Surrogate-model predictions

| compound | system | functional | pairing energy (EF = Ev + Eg/2, energy cost of separating the pair) [eV] |
|---|---|---|---|
| zincite (ZnO) | Al_Zn–Ca_Zn complex | ML-estimated HSE06 | 0.07 |